At the ML-r²SCAN with HSE06's shift level, amorphous antimony-tellurium-selenium-sulfur (56 at.% Sb, 9 at.% Te, 28 at.% Se and 7 at.% S) (remark: a learned potential made the glass; this method failed a lab check) shows an estimated Tauc gap energy E$_T$ of 0.58 eV.

At the ML-r²SCAN with HSE06's shift level, a-Hf-Si-B-O (cation ratio Hf:Si:B = 49:33:18) (remark: a learned potential made the glass; this method failed a lab check) shows an estimated Tauc gap energy E$_T$ of 5.93 eV.

According to ML-r²SCAN with HSE06's shift, amorphous germanium-antimony-selenium (32 at.% Ge, 23 at.% Sb and 45 at.% Se) (remark: a learned potential made the glass; this method failed a lab check) has an estimated Tauc gap energy E$_T$ of 0.70 eV.

According to ML-r²SCAN with HSE06's shift, amorphous germanium-tellurium-selenium (22 at.% Ge, 43 at.% Te and 35 at.% Se) (remark: a learned potential made the glass; this method failed a lab check) has an estimated Tauc gap energy E$_T$ of 0.91 eV.

At the ML-r²SCAN with HSE06's shift level, a-Ti-Ta-Ge-O (cation ratio Ti:Ta:Ge = 62:22:16) (remark: a learned potential made the glass; this method failed a lab check) shows an estimated Tauc gap energy E$_T$ of 4.20 eV.

According to ML-r²SCAN with HSE06's shift, a-Hf-Si-Mg-O (cation ratio Hf:Si:Mg = 62:31:7) (remark: a learned potential made the glass; this method failed a lab check) has an estimated Tauc gap energy E$_T$ of 5.80 eV.

At the ML-r²SCAN with HSE06's shift level, amorphous indium-silicon-antimony-tellurium (9 at.% In, 6 at.% Si, 7 at.% Sb and 78 at.% Te) (remark: a learned potential made the glass; this method failed a lab check) shows an estimated Tauc gap energy E$_T$ of 0.70 eV.

According to ML-r²SCAN with HSE06's shift, a-La-Ta-O (cation ratio La:Ta = 66:34) (remark: a learned potential made the glass; this method failed a lab check) has an estimated Tauc gap energy E$_T$ of 5.14 eV.

At the ML-r²SCAN with HSE06's shift level, amorphous Si63B27Al10 oxide (remark: a learned potential made the glass; this method failed a lab check) shows an estimated Tauc gap energy E$_T$ of 7.72 eV.

According to ML-r²SCAN with HSE06's shift, a-Sr-W-Si-O (cation ratio Sr:W:Si = 70:18:12) (remark: a learned potential made the glass; this method failed a lab check) has an estimated Tauc gap energy E$_T$ of 4.49 eV.

At the ML-r²SCAN with HSE06's shift level, amorphous germanium-antimony-selenium (42 at.% Ge, 30 at.% Sb and 28 at.% Se) (remark: a learned potential made the glass; this method failed a lab check) shows an estimated Tauc gap energy E$_T$ of 0.35 eV.

At the ML-r²SCAN with HSE06's shift level, a-W-Zr-La-O (cation ratio W:Zr:La = 54:30:16) (remark: a learned potential made the glass; this method failed a lab check) shows an estimated Tauc gap energy E$_T$ of 4.28 eV.

At the ML-r²SCAN with HSE06's shift level, amorphous Mg-doped TiO$_2$ (11 cation % Mg) (remark: a learned potential made the glass; this method failed a lab check) shows an estimated Tauc gap energy E$_T$ of 4.04 eV.

According to ML-r²SCAN with HSE06's shift, a-La-Zn-Lu-O (cation ratio La:Zn:Lu = 73:17:10) (remark: a learned potential made the glass; this method failed a lab check) has an estimated Tauc gap energy E$_T$ of 4.56 eV.

At the ML-r²SCAN with HSE06's shift level, a-Hf-La-Sr-Nb-O (cation ratio Hf:La:Sr:Nb = 66:16:15:3) (remark: a learned potential made the glass; this method failed a lab check) shows an estimated Tauc gap energy E$_T$ of 5.08 eV.

According to ML-r²SCAN with HSE06's shift, amorphous Ni85Ti8Si7 oxide (remark: a learned potential made the glass; this method failed a lab check) has an estimated Tauc gap energy E$_T$ of 4.07 eV.